Sc3W8N16 (space group R-3m), (10-11) surface by ML-r2SCAN -> surface energy 2.00 J/m^2
monolayer ZrNCl on Td-WTe2 by ML-r²SCAN+rVV10 -> unrelaxed work of separation W_sep 0.22 J/m^2